La2BiO2 (I4/mmm), (103) surface by ML-r²SCAN => work function 3.17 eV
Sn6PdBa2(0001) (No. 164) by ML-r²SCAN => work function 3.26 eV